ML-HSE06 hybrid DFT gives nickel fluoride (P2_1/m) an electronic contribution to the dielectric constant of 2.45.
ML-HSE06 hybrid DFT gives Mg3Fe3(AsO4)4 (P1) an electronic contribution to the dielectric constant of 3.10.
ML-r2SCAN meta-GGA predicts that As2OF8 (P2/c) has a r2SCAN-calculated ε_inf of 2.06.
ML-B3LYP gives CuAlTeS (Cc) an electronic contribution to the dielectric constant of 6.72.